Estimated by a model fitted to DFT

Calculations on the cubic LaMg(100)/NiAs-type RhTe(10-11) interface with surrogate r2SCAN+rVV10 yield an ideal work of separation of 3.5 J/m2.

Calculations on the cubic Pd3Sn(110)/cubic YB6(110) interface with surrogate r2SCAN+rVV10 yield an ideal work of separation of 3.8 J/m2.

Calculations on the monoclinic Ti8Se3(001)/trigonal Sc2C(01-11) interface with surrogate r2SCAN+rVV10 yield an ideal work of separation of 2.3 J/m2.

Calculations on the cubic LaPd3(111)/cubic V3Si(111) interface with surrogate r2SCAN+rVV10 yield an ideal work of separation of 3.1 J/m2.

With surrogate r2SCAN+rVV10, we obtain for the cubic HfW2(100)/fcc Cu(111) interface an ideal work of separation of 3.8 J/m2.

Calculations on the cubic TiRu(110)/cubic Ca3SnO(110) interface with surrogate r2SCAN+rVV10 (remark: this method failed a lab check: work of separation) yield an ideal work of separation of 1.6 J/m2.

Calculations on P63/mmc Ti(10-10) on P63mc Ru7B3(10-10) with surrogate r2SCAN+rVV10 yield an ideal work of separation of 6.1 J/m2.

With surrogate r2SCAN+rVV10, we obtain for K(110)/Zr-terminated ZrB2(0001) (aluminium diboride type) (remark: this method has passed no lab check, and failed one on pairs that react) an ideal work of separation of 1.3 J/m2.

With surrogate r2SCAN+rVV10, we obtain for Ir(001)/CoSi2(110) (fluorite type) (remark: this method has passed no lab check, and failed one on pairs that react) an ideal work of separation of 5.1 J/m2.

With surrogate r2SCAN+rVV10, we obtain for P63/mmc Sc2O2S(0001) on Fm-3m SrO(100) an ideal work of separation of 0.7 J/m2.

With surrogate r2SCAN+rVV10, we obtain for the cubic ScPt3(110)/cubic LaMg(110) interface an ideal work of separation of 4.6 J/m2.

Calculations on the monoclinic TaSb2(001)/tetragonal Si3Ge(210) [diamond structure (310)] interface with surrogate r2SCAN+rVV10 (remark: this method failed a lab check: work of separation) yield an ideal work of separation of 2.7 J/m2.

With surrogate r2SCAN+rVV10, we obtain for the hexagonal CuS(0001)/A15 Nb3Au(111) interface an ideal work of separation of 4.2 J/m2.

Calculations on P63/mmc Hf(10-10) on I4/mcm RbN3(101) with surrogate r2SCAN+rVV10 (remark: this method failed a lab check: work of separation) yield an ideal work of separation of 1.7 J/m2.

With surrogate r2SCAN+rVV10, we obtain for the tetragonal YSi2(103)/orthorhombic YCuS2(100) interface (remark: this method failed a lab check: work of separation) an ideal work of separation of 0.9 J/m2.

With surrogate r2SCAN+rVV10, we obtain for the hexagonal Ti2InN(0001)/cubic HoTl(111) interface an ideal work of separation of 3 J/m2.

Calculations on the L12 CuAu3(111)/trigonal Sc2C(0001) interface with surrogate r2SCAN+rVV10 yield an ideal work of separation of 3.5 J/m2.

Calculations on Pnma ZrPtGe(001) on Fm-3m Ac(111) with surrogate r2SCAN+rVV10 yield an ideal work of separation of 3 J/m2.

With surrogate r2SCAN+rVV10, we obtain for the tetragonal BAsO4(100)/hexagonal BN(0001) interface an ideal work of separation of 0.3 J/m2.

With surrogate r2SCAN+rVV10, we obtain for the cubic MnS(100)/cubic Cu3VS4(110) interface an ideal work of separation of 0.8 J/m2.

Calculations on the tetragonal PtS(101)/cubic MnO(100) interface with surrogate r2SCAN+rVV10 yield an ideal work of separation of 0.9 J/m2.

With surrogate r2SCAN+rVV10, we obtain for the CsCl-type NdCd(110)/MAX-phase Ti2GaN(10-10) interface an ideal work of separation of 1.6 J/m2.

Calculations on the monoclinic Nb6C5(11-1)/delafossite PtCoO2(0001) interface with surrogate r2SCAN+rVV10 yield an ideal work of separation of 5.3 J/m2.

Calculations on P-3m1 TiSe2(0001) on Fm-3m MgO(100) with surrogate r2SCAN+rVV10 (remark: this method failed a lab check: work of separation) yield an ideal work of separation of 0.5 J/m2.

With surrogate r2SCAN+rVV10, we obtain for the fcc Ni(100)/cubic MgPd(110) interface an ideal work of separation of 3.2 J/m2.

Calculations on the hexagonal NdGa2(10-11)/perovskite NdScO3(001) interface with surrogate r2SCAN+rVV10 (remark: this method failed a lab check: work of separation) yield an ideal work of separation of 1.5 J/m2.

Calculations on the fluorite-type PrH2(111)/tetragonal CuInS2(101) interface with surrogate r2SCAN+rVV10 (remark: this method failed a lab check: work of separation) yield an ideal work of separation of 1.4 J/m2.

With surrogate r2SCAN+rVV10, we obtain for the fcc Pt(110)/α-SrTa2O6(100) interface (remark: this method failed a lab check: work of separation) an ideal work of separation of 1.5 J/m2.

Calculations on the rhombohedral RbSmO2(0001)/tetragonal RbN3(100) interface with surrogate r2SCAN+rVV10 yield an ideal work of separation of 0.3 J/m2.

With surrogate r2SCAN+rVV10, we obtain for the cubic Rb2Te(110)/trigonal SrMg2N2(10-11) interface an ideal work of separation of 0.3 J/m2.

Calculations on Fd-3m LiGa(111) on P63/mmc Zn(0001) with surrogate r2SCAN+rVV10 yield an ideal work of separation of 1.2 J/m2.

Calculations on CuAu(101)/TiO2(001) (anatase structure) with surrogate r2SCAN+rVV10 (remark: this method failed a lab check: a work of adhesion's change between two substrates) yield an ideal work of separation of 0.9 J/m2.